Estimates, from a fitted model

For each compound: ML-estimated Poisson ratio; ML-estimated bulk modulus K [GPa]; ML-estimated Young's modulus [GPa]
CsCGe<sub>4.5</sub>Sn<sub>0.5</sub>H, 0.26 35.1 49.1
TiB<sub>4</sub>, 0.15 239 478
Sb3Ni27Fe14 (P21/m), 0.33 165 166
Sb<sub>2</sub>Ir<sub>2</sub>Pt, 0.36 186 153
LaHo<sub>2</sub>TaO<sub>7</sub>, 0.26 146 203
Ru0.9As0.1, 0.28 284 377
YAsSe<sub>4</sub>, 0.29 39.3 44.7
Zn(Cr<sub>3</sub>Se<sub>4</sub>)<sub>2</sub>, 0.32 69 68
Zr<sub>3</sub>Si<sub>0.19</sub>Ge<sub>0.81</sub>C<sub>2</sub> (P6<sub>3</sub>/mmc), 0.22 170 278
Zr<sub>1.93</sub>Co<sub>2</sub>Ge<sub>1.07</sub>, 0.28 155 219
TiC<sub>0.9033</sub>N<sub>0.0577</sub>, 0.17 244 469
Ba2LiCrGe2, 0.21 35.6 54
Cu<sub>0.94</sub>Sc<sub>0.06</sub>, 0.33 136 138
Li<sub>3</sub>S, 0.19 35.2 61
Ge2N2S, 0.21 71 124
KBa2AgN2, 0.32 38.9 42.3
Ag<sub>2</sub>Te<sub>0.93</sub>S<sub>0.07</sub> (P2<sub>1</sub>2<sub>1</sub>2<sub>1</sub>), 0.39 60 36.9
La<sub>2</sub>Pt<sub>1.4</sub>Zr<sub>0.6</sub>O<sub>7</sub>, 0.32 158 170
BiH<sub>3</sub>N<sub>6</sub>O, 0.29 22.5 31.1
NbN0.0435C0.8265, 0.22 274 420
BeRhI5, 0.25 14.3 22.5
RhO<sub>3</sub>, 0.25 100 159
SnRh<sub>5</sub>, 0.33 225 242
Er<sub>2</sub>Si<sub>2</sub>Cd, 0.22 90 151
DAG (Dy<sub>3</sub>Al<sub>5</sub>O<sub>12</sub>), 0.25 187 275
Rb<sub>3</sub>Er<sub>3</sub>Cr<sub>4</sub>Te<sub>12</sub>, 0.26 30.7 42.7
AgMg<sub>5</sub>N<sub>6</sub>H<sub>3</sub>, 0.27 65 101
TaNiV (Im-3m), 0.32 212 217
Mn<sub>1.071</sub>Li<sub>0.0188</sub>Cs<sub>0.0012</sub>Zn<sub>0.009</sub>Te, 0.30 36.5 48.1
ZrN<sub>0.8648</sub>O<sub>0.0752</sub>, 0.26 227 351
Sm<sub>2</sub>Nb<sub>2</sub>S<sub>7</sub>, 0.29 87 95
Rh<sub>0.95</sub>Fe<sub>0.05</sub>N<sub>0.98</sub>, 0.33 282 266